Estimates, from a fitted model

Columns: ML-estimated bulk modulus [GPa]; ML-estimated thermal conductivity [W/(m K)]; ML-estimated Debye temperature [kelvin]; ML-estimated indentation hardness [GPa]; ML-estimated atomic volume Ω [Å³]
Sb6RuO12 49.5 2.3 301 5.5 14.9
Sr3W2 30.2 4.2 155 1.66 34
scandium zirconium fluoride (Sc0.21Zr0.79F3.5) 66 3.2 421 4.58 13.8
rubidium bismuth fluoride (Rb3Bi2F9) 29.2 0.75 219 1.23 18.2
lutetium vanadium selenide (LuVSe4) 43.9 1.7 194 2.38 24
copper carbide (Cu3C) 139 30 351 5.8 11.3
Ni3In2C3O12 132 4.7 495 5.1 10.2
copper iridium oxide (Cu3IrO4) 151 6.5 291 5.1 11.3